Predictions of a model fitted to DFT:

When the Ar(111)/Ba2BiSbO6(01-12) heterojunction is calculated with ML-r2SCAN+rVV10 with HSE06 band edges, the valence offset (film less substrate) is -6.66 eV.